formula	symmetry	functional	hole mass [m_e]
FK₅La₂O₁₆Si₄Y₂	P1̄, #2	ML-r2SCAN meta-GGA	10.4
AlMgSbTe	Pca2₁, #29	ML-r2SCAN+rVV10	0.69
Sr9Hf3Al4Ga2O24	P-3m1	ML-r2SCAN meta-GGA	2.22
Br₉C₂Pr₅	P2₁/c, #14	ML-r2SCAN+rVV10	9.4